Estimated by a model fitted to DFT

a film of cubic AuZn(111) on hexagonal Mg(0001) was studied in ML-estimated r2SCAN+rVV10, where its work of separation equals 2.29 J/m².

a film of tetragonal Pd₄S(100) on rhombohedral LaCuO₃(101̄4) was studied in ML-estimated r2SCAN+rVV10, where its work of separation equals 1.99 J/m².

Within ML-estimated r2SCAN+rVV10, a film of orthorhombic CaAg(001) on cubic MgPd(111) is found to have a work of separation of 2.2 J/m².

Cmcm CsCuO(100) on F-43m LiZnN(110) was studied in ML-estimated r2SCAN+rVV10, where its work of separation equals 0.84 J/m².

Within ML-estimated r2SCAN+rVV10, the Tl(0001)/Pd₂Si(112̄1) (Fe2P structure) interface (remark: this method has passed no lab check, and failed one on pairs that react) is found to have a work of separation of 1.51 J/m².

a film of hexagonal Zr₅Al₃C(101̄1) on hexagonal Lu(101̄1) was studied in ML-estimated r2SCAN+rVV10, where its work of separation equals 3.09 J/m².

a film of cubic Rb₂O(111) on cubic ZnSe(111)B was studied in ML-estimated r2SCAN+rVV10, where its work of separation equals 1.23 J/m².

a film of tetragonal TaO₂(110) on tetragonal ZnGeP₂(110) was studied in ML-estimated r2SCAN+rVV10 (remark: this method failed a lab check: work of separation), where its work of separation equals 1.04 J/m².

P42/mnm MgF2(100) on R-3m CuCrO2(1-102) was studied in ML-estimated r2SCAN+rVV10, where its work of separation equals 0.89 J/m².

a film of cubic NdCd(110) on rhombohedral Ni₃S₂(101̄1) was studied in ML-estimated r2SCAN+rVV10, where its work of separation equals 2.33 J/m².

a film of cubic TbMg(110) on cubic K₂Se(111) was studied in ML-estimated r2SCAN+rVV10 (remark: this method failed a lab check: work of separation), where its work of separation equals 0.34 J/m².

Within ML-estimated r2SCAN+rVV10, a film of hexagonal ZrB₂(101̄1) on cubic PdCu₃(110) is found to have a work of separation of 3.59 J/m².

Within ML-estimated r2SCAN+rVV10, Fm-3m Co2FeAl(110) on Pm-3m MgAg(100) is found to have a work of separation of 2.56 J/m².

a film of cubic RuGe(100) on cubic Ca₃PN(100) was studied in ML-estimated r2SCAN+rVV10, where its work of separation equals 2.13 J/m².

Within ML-estimated r2SCAN+rVV10, the La(001)/BN(0001) (layered boron nitride structure) interface (remark: this method failed its lab check) is found to have a work of separation of 0.31 J/m².

Within ML-estimated r2SCAN+rVV10, the Hf(0001)/Sn-terminated Zr₂SnC(0001) (211 MAX structure) interface (remark: this method has passed no lab check, and failed one on pairs that react) is found to have a work of separation of 3.54 J/m².

Within ML-estimated r2SCAN+rVV10, Cmc21 Rb2S3(010) on P2/c YTaO4(001) is found to have a work of separation of 0.66 J/m².

a film of orthorhombic PtGe(101) on rhombohedral Bi₃Se₄(0001) was studied in ML-estimated r2SCAN+rVV10, where its work of separation equals 0.79 J/m².

a film of rhombohedral CdCl₂(0001) on tetragonal Bi₂O₂Se(101) was studied in ML-estimated r2SCAN+rVV10, where its work of separation equals 0.26 J/m².

a film of hexagonal Be(0001) on cubic PdSb₂(111) was studied in ML-estimated r2SCAN+rVV10, where its work of separation equals 2.38 J/m².

R-3m Bi2Te2S(0001) on R-3 YI3(0001) was studied in ML-estimated r2SCAN+rVV10, where its work of separation equals 0.22 J/m².

Within ML-estimated r2SCAN+rVV10, a film of cubic AgCl(100) on cubic PbTe(110) is found to have a work of separation of 0.55 J/m².

Within ML-estimated r2SCAN+rVV10, a film of cubic LaH₂(111) on rhombohedral InSe(0001) (remark: this method failed a lab check: work of separation) is found to have a work of separation of 1.61 J/m².

Within ML-estimated r2SCAN+rVV10, a film of cubic NiAl(111) on trigonal Ac₂O₃(0001) (remark: this method failed a lab check: work of separation) is found to have a work of separation of 2.1 J/m².

Within ML-estimated r2SCAN+rVV10, the Mg(0001)/Hf-terminated HfB₂(0001) (aluminium diboride structure) interface (remark: this method has passed no lab check, and failed one on pairs that react) is found to have a work of separation of 2.63 J/m².

I41md NbP(103) on Pm-3m ZrRu(110) was studied in ML-estimated r2SCAN+rVV10, where its work of separation equals 3.77 J/m².

a film of cubic CdO(100) on rhombohedral SrNiF₆(112̄0) was studied in ML-estimated r2SCAN+rVV10, where its work of separation equals 0.91 J/m².

Within ML-estimated r2SCAN+rVV10, the Be(0001)/C(001) (diamond structure) interface (remark: this method failed its lab check) is found to have a work of separation of 2.96 J/m².

I4/mcm V5Si3(101) on Fddd Sc2Te3(001) was studied in ML-estimated r2SCAN+rVV10 (remark: this method failed a lab check: work of separation), where its work of separation equals 1.77 J/m².

Within ML-estimated r2SCAN+rVV10, I4/mcm Fe2B(001) on Ibam V6Si5(010) is found to have a work of separation of 4.65 J/m².

Within ML-estimated r2SCAN+rVV10, the TiN(001)/NbN(001) (rock salt structure) interface (remark: this method has passed no lab check, and failed one on pairs that react) is found to have a work of separation of 1.18 J/m².

Within ML-estimated r2SCAN+rVV10, a film of cubic TiIr₃(110) on cubic YRh₂(110) is found to have a work of separation of 5.16 J/m².